# Machine-learning estimates (not calculations)

[ML-r2SCAN] Ti2Fe4GeSi (P4/mmm): cohesion energy = 4.95 eV atom⁻¹
[ML-r2SCAN] CaTlAlS4 (Cmcm): mean polar LO phonon energy = 25.8 meV
[ML-r2SCAN+U] Ba2NiWO6 (P-31m): θ_D (from mean phonon frequency) = 593 K
[ML-r2SCAN+rVV10] HgSrS2 (Pna21): highest LO phonon frequency at Γ = 318 1/cm